Estimated by a model fitted to DFT

Crystal	Symmetry	Case	Theory	Remark	Result
2H-MoS2	-	pair made of F substituting for S and La substituting for Mo	ML-predicted HSE06 hybrid DFT	-	binding energy Eb (isolated defects minus complex) for (F_S-La_Mo) (q = -1) from F_S (q = 0) + La_Mo (q = -1) 1.13 eV
beta-Ga2O3	-	pair made of In substituting for Ga and Si substituting for O	ML-estimated HSE06 hybrid DFT	shallow levels aren't counted	(-/0) level relative to the valence band maximum 3.52 eV
zinc-blende CdTe	F-43m	N on Te's site next to a vacancy of Te	ML-HSE06 hybrid DFT	-	binding energy Eb (isolated defects minus complex) for (N_Te-V_Te) (q = +1) from N_Te (q = -1) + V_Te (q = +2) 0.67 eV
anatase TiO2	I41/amd	Al on Ti's site next to interstitial F	ML-estimated HSE06 hybrid DFT	shallow levels aren't counted	(2-/-) level relative to the valence band maximum 1.32 eV
MgO	Fm-3m	vacancy of O next to interstitial Co	ML-predicted HSE06 hybrid DFT	shallow levels aren't counted	(+/2+) level relative to the valence band maximum 3.33 eV
InP	-	migration of the Mn_In–V_In pair, 3- charge state	ML-estimated r2SCAN meta-GGA	-	migration barrier 1.71 eV
tetragonal rutile SnO2	-	pair made of C substituting for O and Zr substituting for Sn	ML-predicted HSE06 hybrid DFT	-	binding energy Eb (isolated defects minus complex) for (C_O-Zr_Sn) (q = -1) from C_O (q = -1) + Zr_Sn (q = 0) -0.41 eV
LaAlO3	R-3c	vanadium migration by the interstitial mechanism, rhombohedral, charge +1	surrogate HSE06 hybrid DFT	-	migration barrier 1.6 eV
α-Al2O3	-	pair made of Ge substituting for Al and S substituting for O	ML-predicted HSE06 hybrid DFT	-	binding energy Eb (isolated defects minus complex) for EF at midgap 0.55 eV
InGaZnO4	P2/m	B on Ga's site next to Hf on In's site, an ordered alloy	ML-estimated HSE06 hybrid DFT	-	binding energy Eb (isolated defects minus complex) for neutral pair from neutral constituents 0.11 eV
Ge	-	interstitial Ga (Ga_i) diffusion, 3+ charge state	ML-r2SCAN meta-GGA	-	migration barrier 0.81 eV
BAs	F-43m	interstitial Sb (Sb_i) diffusion, zinc-blende, 1+ charge state	ML-predicted HSE06 hybrid DFT	-	migration barrier 1.83 eV
2H-WSe2	-	pair made of Hf substituting for W and Mo substituting for W	estimated HSE06 hybrid DFT	-	binding energy Eb (isolated defects minus complex) for EF at the VBM -0.05 eV
wurtzite ZnO	P63mc	Na on Zn's site next to Sr on Zn's site	ML-predicted HSE06 hybrid DFT	-	binding energy Eb (isolated defects minus complex) for (Na_Zn-Sr_Zn) (q = -1) from Na_Zn (q = -1) + Sr_Zn (q = 0) -0.04 eV
m-HfO2	-	pair made of F substituting for O and La substituting for Hf	ML-HSE06 hybrid DFT	-	binding energy Eb (isolated defects minus complex) for neutral pair from neutral constituents 5.35 eV
Si	-	Pd-vacancy complex	ML-HSE06 hybrid DFT	-	binding energy Eb (isolated defects minus complex) for EF at the VBM 1.71 eV
cuprite Cu2O	-	pair made of Ca substituting for Cu and Sb substituting for Cu	ML-HSE06 hybrid DFT	-	binding energy Eb (isolated defects minus complex) for (Ca_Cu-Sb_Cu) (q = +2) from Ca_Cu (q = +1) + Sb_Cu (q = +1) -0.26 eV
GaN	-	pair made of C substituting for Ga and Se substituting for N	surrogate HSE06 hybrid DFT	-	binding energy Eb (isolated defects minus complex) for (C_Ga-Se_N) (q = 0) from C_Ga (q = +1) + Se_N (q = +1) + 2 e⁻ 1.29 eV
La2O3	P-3m1	migration of the Re_La–V_La pair, hexagonal, 1- charge state	surrogate r2SCAN meta-GGA	-	migration barrier 2.33 eV
Ir	-	migration of the Cr_Ir–V_Ir pair	ML-estimated r2SCAN meta-GGA	-	migration barrier 2.37 eV
beta-Si3N4	P63/m	Na on Si's site next to interstitial H	surrogate HSE06 hybrid DFT	-	binding energy Eb (isolated defects minus complex) for EF at the VBM 0.97 eV
CaF2	Fm-3m	interstitial Si (Si_i) diffusion, fluorite-type, 2+ charge state	ML-estimated r2SCAN meta-GGA	-	migration barrier 1.55 eV
cubic In2O3	-	pair made of Zn substituting for In and a N interstitial	ML-estimated HSE06 hybrid DFT	shallow levels aren't counted	(0/+) level relative to the valence band maximum 1.97 eV
4H-SiC	-	pair made of Sb substituting for C and vanadium substituting for Si	ML-HSE06 hybrid DFT	shallow levels aren't counted	(0/+) level relative to the valence band maximum 1.59 eV
alpha-quartz SiO2	P3221	interstitial C next to interstitial F	ML-HSE06 hybrid DFT	shallow levels aren't counted	(3-/-) level relative to the valence band maximum 6.58 eV
CuAu-I ordered In0.5Ga0.5As	-	pair made of La substituting for Ga and S substituting for As, ordered alloy phase	estimated HSE06 hybrid DFT	-	binding energy Eb (isolated defects minus complex) for neutral pair from neutral constituents 0.32 eV
monoclinic ZrO2	P21/c	Zn on Zr's site next to interstitial vanadium (V, which isn't a vacancy)	surrogate HSE06 hybrid DFT	shallow levels aren't counted	(0/+) level relative to the valence band maximum 2.94 eV
cubic Sc2O3	Ia-3	S on O's site next to interstitial Ni	ML-HSE06 hybrid DFT	shallow levels aren't counted	(+/2+) level relative to the valence band maximum 2.43 eV
zircon-type HfSiO4	-	pair made of B substituting for Si and Cu substituting for Hf	ML-estimated HSE06 hybrid DFT	-	binding energy Eb (isolated defects minus complex) for (B_Si-Cu_Hf) (q = -4) from B_Si (q = -1) + Cu_Hf (q = -3) -0.83 eV
ordered Si0.5Ge0.5	F-43m	interstitial S (S_i) diffusion, ordered zinc-blende, 2- charge state	surrogate r2SCAN meta-GGA	-	migration barrier 1.19 eV
cubic CeO2	-	pair made of As substituting for Ce and a Cu interstitial	ML-predicted HSE06 hybrid DFT	shallow levels aren't counted	(2-/0) level relative to the valence band maximum 3.01 eV
TiSi2	Fddd	migration of the S_Ti–V_Ti pair, C54	ML-predicted r2SCAN meta-GGA	-	migration barrier 3.74 eV